Estimated by a model fitted to DFT

1. bulk 2H-WSe2, mobile interstitial Ga in the +1 charge state: surrogate r2SCAN rate-limiting migration barrier 1.39 eV